Machine-learning estimates for possibly hypothetical materials (not simulated directly).

Crystal, Space group, Functional, ε_elec from r2SCAN
Mg4BeGe10O25, Pbcn, ML-DFT (r2SCAN), 3.34